{"formula": "cubic Cu4ScMg", "sg": "#216", "xc": "ML-r²SCAN", "volume-normalised absorption cross-section of a small spherical particle in water over 400–700 nm [μm²/μm³]": 21.6}
{"formula": "tetragonal Rh3MnCa2Sb4", "sg": "#115", "xc": "ML-r²SCAN", "mean imaginary dielectric constant ε₂ due to interband transitions at wavelengths of 800 to 2500 nm": 28.9}
{"formula": "MgNbRuAl", "sg": "F-43m", "xc": "ML-r²SCAN", "non-SOC r2SCAN band gap [eV]": 0.49}
{"formula": "tetragonal Mg24Si2GeSb6", "sg": "#99", "xc": "ML-r²SCAN", "stiffness matrix element C13 [GPa]": 29}